Estimated by a model fitted to DFT

[surrogate DFT-HSE06] 4H-silicon carbide, magnesium-on-silicon substitution adjacent to interstitial fluorine: binding energy (positive if they attract) (Fermi level at the valence band's top) = 1.54 eV